Machine-learning estimates, not calculations

When I41md NbP(103) on P4mm PbTiO3(100) is calculated with ML-predicted r2SCAN+rVV10 (remark: this method failed a lab check: work of separation), the work of separation W_sep is 1.1 J m-2.
When thallium indium diselenide (100) covered by CaMg₂Sb₂(0001) is calculated with ML-predicted r2SCAN+rVV10, the work of separation W_sep is 0.4 J m-2.
We ran ML-predicted r2SCAN+rVV10 on P63/mcm Hf5Si3(10-10) on R3m NiS(02-21) and found that its work of separation W_sep is 3.7 J m-2.
When titanium dioxide (112) (I4₁/amd) covered by Y₃Ge₅(001) is calculated with ML-predicted r2SCAN+rVV10 (remark: this method failed a lab check: work of separation), the work of separation W_sep is 1 J m-2.
We ran ML-predicted r2SCAN+rVV10 on cadmium diphosphide (100) covered by cubic zinc sulfide (100) and found that its work of separation W_sep is 1 J m-2.
When HfW₂(111) covered by tantalum(111) is calculated with ML-predicted r2SCAN+rVV10, the work of separation W_sep is 5.9 J m-2.